Machine-learning estimates, not calculations

- β-Ga2O3 (C2/m), Al on Ga's site next to interstitial vanadium (V, which isn't a vacancy): ML-predicted HSE06 (remark: shallow levels aren't counted) (0/+) thermodynamic transition level above the valence band edge 3.95 eV
- α-Al2O3, complex of a P atom occupying an Al site and P replacing an O atom: ML-predicted HSE06 (remark: shallow levels aren't counted) location of ε(+7/+5) above the valence band edge 0.11 eV
- monoclinic ZrO2, nearest-neighbor pair of interstitial O and an extra, interstitial N atom: surrogate HSE06 (remark: shallow levels aren't counted) thermodynamic charge transition level (-1/-3) from the valence band 3.14 eV
- rutile titanium(IV) oxide (P4_2/mnm), complex of the vanadium interstitial and the F interstitial: estimated HSE06 hybrid DFT (remark: shallow levels aren't counted) transition level above valence band (+1/0) 2.72 eV
- bixbyite In2O3, Ga_In substitution next to a Sr_In substitution: surrogate HSE06 (remark: shallow levels aren't counted) ε(+1/0) referenced to the valence band edge 0.45 eV
- quartz-type GeO2, complex of the Mg-on-Ge substitution and the S-on-O substitution at nearest-neighbour separation: surrogate HSE06 (remark: shallow levels aren't counted) (+2/0) level measured from the valence band maximum 2.3 eV
- Si2N2O (Cmc21), Sr replacing a Si atom next to an O atom at an interstitial site: estimated HSE06 (remark: shallow levels aren't counted) transition level for +1/0 relative to the VBM 0.88 eV
- monoclinic HfO2 (P21/c), Cr_i-N_i complex: ML-estimated HSE06 (remark: shallow levels aren't counted) (-2/-3) level measured from the valence band maximum 4.62 eV
- wurtzite AlN (P63mc), one P atom in place of a host Al atom and a single Na interstitial on neighbouring sites: ML-estimated HSE06 (remark: shallow levels aren't counted) thermodynamic charge transition level (+1/-1) from the valence band 4.21 eV
- hexagonal La2O3, Be on La's site next to interstitial O: ML-predicted HSE06 (remark: shallow levels aren't counted) thermodynamic -1/-3 level above the valence band 2.22 eV
- rock-salt MgO, nearest-neighbor pair of a Cr interstitial and a Cl atom at an interstitial site: ML-HSE06 (remark: shallow levels aren't counted) thermodynamic charge transition level (+4/+3) from the valence band 1.2 eV
- silicon, Sb on Si's site next to interstitial Cu: surrogate HSE06 (remark: shallow levels aren't counted) transition level above valence band (+1/0) 0.89 eV
- zinc-blende GaP, hafnium replacing a gallium atom paired with a nickel atom at an interstitial site: surrogate HSE06 (remark: shallow levels aren't counted) transition level above valence band (+2/+1) 0.13 eV
- zinc-blende BAs, silicon substituting for arsenic paired with a nickel interstitial: ML-HSE06 (remark: shallow levels aren't counted) transition level above valence band (0/-1) 0.21 eV
- 4H-SiC (P63mc), titanium atom occupying a silicon site next to a potassium interstitial: ML-HSE06 (remark: shallow levels aren't counted) +1/0 charge-state transition energy above the VBM 2.45 eV
- HfZrO4 (Pc), Sc on Hf's site next to interstitial Cu, an ordered alloy: ML-HSE06 (remark: shallow levels aren't counted) +2/+1 level, VBM-referenced 0.74 eV